Formula & Functional & Remark & Predicted optical band gap (Tauc) [eV] \\
\hline
amorphous Nb2O5-HfO2 (41.8 mol% Nb2O5, balance HfO2) & ML-r2SCAN with HSE06's shift & a learned potential made the glass; this method failed a lab check & 4.27 \\
amorphous Al0.5Si0.5OxNy (N/(N+O) = 0.15) & ML-r2SCAN with HSE06's shift & a learned potential made the glass; this method failed a lab check & 5.77 \\
amorphous Se56Sb38Zr6 & ML-r2SCAN with HSE06's shift & a learned potential made the glass; this method failed a lab check & 1.26 \\
amorphous Si0.76Al0.24OxNy (N/(N+O) = 0.74) & ML-r2SCAN with HSE06's shift & a learned potential made the glass; this method failed a lab check & 4.83 \\
amorphous Sn27As29Hf44 & ML-r2SCAN with HSE06's shift & a learned potential made the glass; this method failed a lab check & 1.91 \\
amorphous Ga0.63La0.37O1.5 & ML-r2SCAN with HSE06's shift & a learned potential made the glass; this method failed a lab check & 4.44 \\
amorphous Te45S33Si22 & ML-r2SCAN with HSE06's shift & a learned potential made the glass; this method failed a lab check & 0.99 \\
amorphous Se73Y18B9 oxynitride with 50% N & ML-r2SCAN with HSE06's shift & a learned potential made the glass; this method failed a lab check & 3.24 \\
amorphous Bi2O3-MgO (49.3 mol% Bi2O3, balance MgO) & ML-r2SCAN with HSE06's shift & a learned potential made the glass; this method failed a lab check & 3.12 \\
amorphous SiO2-Ta2O5-HfO2 (24.2 mol% Ta2O5 and 9.9 mol% HfO2, balance SiO2) & ML-r2SCAN with HSE06's shift & a learned potential made the glass; this method failed a lab check & 5.16 \\
amorphous WO3-Al2O3 (25 mol% Al2O3, balance WO3) & ML-r2SCAN with HSE06's shift & a learned potential made the glass; this method failed a lab check & 4.27 \\
amorphous Al0.52B0.48OxNy (N/(N+O) = 0.11) & ML-r2SCAN with HSE06's shift & a learned potential made the glass; this method failed a lab check & 5.96 \\
amorphous Si0.56Mg0.44OxNy (N/(N+O) = 0.08) & ML-r2SCAN with HSE06's shift & a learned potential made the glass; this method failed a lab check & 5.70 \\
amorphous Si43Nb33Ti24 oxide & ML-r2SCAN with HSE06's shift & a learned potential made the glass; this method failed a lab check & 4.45 \\
amorphous Se76Sb17Ge7 & ML-r2SCAN with HSE06's shift & a learned potential made the glass; this method failed a lab check & 1.38 \\
amorphous Sb68S15Te9P8 & ML-r2SCAN with HSE06's shift & a learned potential made the glass; this method failed a lab check & 0.29 \\